Within ML-r2SCAN, InRuF$_{7}$ [P2$_{1}$, no. 4] is found to have a wavenumber of the most intense infrared band of 560 cm⁻¹.

Within ML-r²SCAN+rVV10 and r²SCAN, Mo$_{4}$Pd$_{4}$Se$_{4}$S$_{3}$O$_{9}$ [P3m1, no. 156] is found to have a wavenumber of the most intense infrared band of 616 cm⁻¹.

LiGaSe$_{2}$ [P2/m, no. 10] was studied in ML-r²SCAN+rVV10 and r²SCAN, where its wavenumber of the most intense infrared band equals 245 cm⁻¹.

SrPt(AsO$_{4}$)$_{2}$ [C2/m, no. 12] was studied in ML-r2SCAN, where its wavenumber of the most intense infrared band equals 752 cm⁻¹.

Dy(HF)(MnF4)2F [P21/m] was studied in ML-r2SCAN, where its wavenumber of the most intense infrared band equals 2037 cm⁻¹.

Within ML-r²SCAN and HSE06, YAuS$_{2}$ [R$\bar{3}$m, no. 166] is found to have a wavenumber of the most intense infrared band of 262 cm⁻¹.

MgNiAgO$_{6}$ [P1, no. 1] was studied in ML-r²SCAN+U and HSE06, where its wavenumber of the most intense infrared band equals 695 cm⁻¹.

Within ML-r²SCAN+U and HSE06, Ag4CdNi3F12 [R-3m] is found to have a wavenumber of the most intense infrared band of 378 cm⁻¹.

PrBr$_{3}$ [P6$_{3}$/m, no. 176] was studied in ML-r²SCAN+rVV10 and r²SCAN, where its wavenumber of the most intense infrared band equals 124 cm⁻¹.

Within ML-r2SCAN, TmAgMo$_{2}$O$_{8}$ [P$\bar{4}$, no. 81] is found to have a wavenumber of the most intense infrared band of 753 cm⁻¹.

KErCl$_{4}$ [P2/c, no. 13] was studied in ML-r²SCAN+rVV10 and r²SCAN, where its wavenumber of the most intense infrared band equals 244 cm⁻¹.

Sc$_{6}$Ti$_{2}$Hg$_{3}$GeO$_{18}$ [P$\bar{1}$, no. 2] was studied in ML-r2SCAN, where its wavenumber of the most intense infrared band equals 361 cm⁻¹.

Ga$_{3}$Se$_{4}$ [Amm2, no. 38] was studied in ML-r²SCAN+rVV10 and r²SCAN, where its wavenumber of the most intense infrared band equals 226 cm⁻¹.

Within ML-r²SCAN+rVV10 and r²SCAN, SrCa2As2 [P-3m1] is found to have a wavenumber of the most intense infrared band of 200 cm⁻¹.

Tl2Au2P2Se6 [C2/m] was studied in ML-r²SCAN+rVV10 and r²SCAN, where its wavenumber of the most intense infrared band equals 457 cm⁻¹.

Within ML-r2SCAN, In$_{2}$W$_{3}$O$_{12}$ [P2$_{1}$/c, no. 14] is found to have a wavenumber of the most intense infrared band of 794 cm⁻¹.

Within ML-r²SCAN+U and HSE06, MgMn$_{7}$O$_{12}$F$_{4}$ [P2$_{1}$/c, no. 14] is found to have a wavenumber of the most intense infrared band of 516 cm⁻¹.

CaTi(MoO4)3 [R3c] was studied in ML-r2SCAN, where its wavenumber of the most intense infrared band equals 724 cm⁻¹.

Within ML-r²SCAN+rVV10 and r²SCAN, Er$_{4}$CdS$_{7}$ [Cm, no. 8] is found to have a wavenumber of the most intense infrared band of 177 cm⁻¹.

K$_{4}$NpSb$_{4}$S$_{15}$ [C2/m, no. 12] was studied in ML-r²SCAN+rVV10 and r²SCAN, where its wavenumber of the most intense infrared band equals 234 cm⁻¹.

Within ML-r²SCAN+rVV10 and r²SCAN, SrLaAgTe2Se [Cmcm] is found to have a wavenumber of the most intense infrared band of 120 cm⁻¹.

ScRhO$_{3}$ [P4mm, no. 99] was studied in ML-r2SCAN, where its wavenumber of the most intense infrared band equals 518 cm⁻¹.

Within ML-r²SCAN+rVV10 and r²SCAN, BSe [R-3m] is found to have a wavenumber of the most intense infrared band of 573 cm⁻¹.

Within ML-r²SCAN+rVV10 and r²SCAN, MgGa$_{2}$Te$_{3}$Se [P1, no. 1] is found to have a wavenumber of the most intense infrared band of 253 cm⁻¹.